Surrogate-model predictions:

We ran ML-r²SCAN+rVV10 on a-Si0.55Ca0.28La0.09Al0.08O0.72N0.61 (remark: a learned potential made the glass) and found that its ΔE_form is -2.32 eV atom⁻¹.
We ran ML-r²SCAN+rVV10 on a-ZrO2–MgO–TiO2 (71 mol% ZrO2, 22 mol% MgO, 7 mol% TiO2) (remark: a learned potential made the glass) and found that its ΔE_form is -3.53 eV atom⁻¹.
When a-Al0.57B0.43O0.75N0.5 is calculated with ML-r²SCAN+rVV10 (remark: a learned potential made the glass), the ΔE_form is -2.16 eV atom⁻¹.
When a-ZnO–WO3–Ga2O3–SnO2 (63.2 mol% ZnO, 28 mol% WO3, 3.6 mol% Ga2O3, 5.2 mol% SnO2) is calculated with ML-r²SCAN+rVV10 (remark: a learned potential made the glass), the ΔE_form is -1.89 eV atom⁻¹.
When a-Ge46Se37As17 is calculated with ML-r²SCAN+rVV10 (remark: a learned potential made the glass), the ΔE_form is -0.05 eV atom⁻¹.
When a-Ta2O5–TiO2–SiO2 (37.9 mol% Ta2O5, 38.6 mol% TiO2, 23.4 mol% SiO2) is calculated with ML-r²SCAN+rVV10 (remark: a learned potential made the glass), the ΔE_form is -3.08 eV atom⁻¹.
We ran ML-r²SCAN+rVV10 on amorphous In52Si39Y9 oxide (remark: a learned potential made the glass) and found that its ΔE_form is -2.46 eV atom⁻¹.
We ran ML-r²SCAN+rVV10 on a-SiO2-CaO-Al2O3 (molar ratio 83.8:11.5:4.7) (remark: a learned potential made the glass) and found that its ΔE_form is -3.04 eV atom⁻¹.